Approximate values from a learned model for known or invented materials (not calculations):

1L MoSi2N4/Al(110) interface
functional: ML-r²SCAN+rVV10 with HSE06 band edges
remark: this method failed a lab check
Schottky barrier Φn: 0.2 eV

monolayer ZrSe2 on 1T-TaSe2
functional: ML-r²SCAN+rVV10 with HSE06 band edges
remark: this method failed a lab check
Schottky barrier Φn: 0.3 eV

1L GeSe/Ag(111) interface
functional: ML-r²SCAN+rVV10 with HSE06 band edges
remark: this method failed a lab check
Schottky barrier Φn: 0.8 eV

monolayer MoTe2 on Nb(100)
functional: ML-r²SCAN+rVV10 with HSE06 band edges
remark: this method failed a lab check
Schottky barrier Φn: 0.7 eV

monolayer GaTe on Sc(0001)
functional: ML-r²SCAN+rVV10 with HSE06 band edges
remark: this method failed a lab check
Schottky barrier Φn: 0.9 eV

monolayer GaSe on HfSiS
functional: ML-r²SCAN+rVV10 with HSE06 band edges
remark: this method failed a lab check
Schottky barrier Φn: 1.4 eV

monolayer WS2 on Ta(111)
functional: ML-r²SCAN+rVV10 with HSE06 band edges
remark: this method failed a lab check
Schottky barrier Φn: 0.6 eV

1L MoTe2/Fe(110) interface
functional: ML-r²SCAN+rVV10 with HSE06 band edges
remark: this method failed a lab check
Schottky barrier Φn: 0.7 eV

1L phosphorene/Ni(100) interface
functional: ML-r²SCAN+rVV10 with HSE06 band edges
remark: this method failed a lab check
Schottky barrier Φn: 0.5 eV

1L ZrNCl/Pd(100) interface
functional: ML-r²SCAN+rVV10 with HSE06 band edges
remark: this method failed a lab check
Schottky barrier Φn: 0.2 eV

1L GeSe/PdTe2 interface
functional: ML-r²SCAN+rVV10 with HSE06 band edges
remark: this method failed a lab check
Schottky barrier Φn: 1.3 eV

1L Bi2Se3/Hf(0001) interface
functional: ML-r²SCAN+rVV10 with HSE06 band edges
remark: this method failed a lab check
Schottky barrier Φn: -0.5 eV

1L MoSSe (S side down)/TiS2 interface
functional: ML-r²SCAN+rVV10 with HSE06 band edges
remark: this method failed a lab check
Schottky barrier Φn: 1.4 eV

1L PbI2/NbN(100) interface
functional: ML-r²SCAN+rVV10 with HSE06 band edges
remark: this method failed a lab check
Schottky barrier Φn: 0.1 eV

1L phosphorene/Zr(0001) interface
functional: ML-r²SCAN+rVV10 with HSE06 band edges
remark: this method failed a lab check
Schottky barrier Φn: 0.8 eV

monolayer SnSe2 on Pb(110)
functional: ML-r²SCAN+rVV10 with HSE06 band edges
remark: this method failed a lab check
Schottky barrier Φn: 0.1 eV

1L ZrNCl/ZrTe2 interface
functional: ML-r²SCAN+rVV10 with HSE06 band edges
remark: this method failed a lab check
Schottky barrier Φn: 0.4 eV

1L WSi2N4/CuZn(110) interface
functional: ML-r²SCAN+rVV10 with HSE06 band edges
remark: this method failed a lab check
Schottky barrier Φn: 1.5 eV

1L WSSe (S side down)/Fe(110) interface
functional: ML-r²SCAN+rVV10 with HSE06 band edges
remark: this method failed a lab check
Schottky barrier Φn: 0.6 eV

1L SnO/CoSi2(110) interface
functional: ML-r²SCAN+rVV10 with HSE06 band edges
remark: this method failed a lab check
Schottky barrier Φn: 1.6 eV

monolayer MoS2 on PtTe
functional: ML-r²SCAN+rVV10 with HSE06 band edges
remark: this method failed a lab check
Schottky barrier Φn: 0.7 eV

monolayer WSi2N4 on 1T-TaSe2
functional: ML-r²SCAN+rVV10 with HSE06 band edges
remark: this method failed a lab check
Schottky barrier Φn: 2.0 eV

1L ZrSe2/CoSi2(111) interface
functional: ML-r²SCAN+rVV10 with HSE06 band edges
remark: this method failed a lab check
Schottky barrier Φn: 0.3 eV

1L GaTe/ZrC(100) interface
functional: ML-r²SCAN+rVV10 with HSE06 band edges
remark: this method failed a lab check
Schottky barrier Φn: 0.5 eV

1L α-In2Se3 (octahedral In down)/Mg(10-10) interface
functional: ML-r²SCAN+rVV10 with HSE06 band edges
remark: this method failed a lab check
Schottky barrier Φn: -0.4 eV

monolayer SnSe2 on PtTe2
functional: ML-r²SCAN+rVV10 with HSE06 band edges
remark: this method failed a lab check
Schottky barrier Φn: 0.2 eV

monolayer WSSe (S side down) on HfSiS
functional: ML-r²SCAN+rVV10 with HSE06 band edges
remark: this method failed a lab check
Schottky barrier Φn: 0.8 eV

1L Sb2Te3/NiTe2 interface
functional: ML-r²SCAN+rVV10 with HSE06 band edges
remark: this method failed a lab check
Schottky barrier Φn: 0.0 eV

monolayer HfS2 on Cr(100)
functional: ML-r²SCAN+rVV10 with HSE06 band edges
remark: this method failed a lab check
Schottky barrier Φn: 0.6 eV

1L SnSe2/Hf(10-10) interface
functional: ML-r²SCAN+rVV10 with HSE06 band edges
remark: this method failed a lab check
Schottky barrier Φn: 0.3 eV

1L SnS2/Bi(0001) interface
functional: ML-r²SCAN+rVV10 with HSE06 band edges
remark: this method failed a lab check
Schottky barrier Φn: 0.2 eV

1L arsenene/Ru(0001) interface
functional: ML-r²SCAN+rVV10 with HSE06 band edges
remark: this method failed a lab check
Schottky barrier Φn: 0.9 eV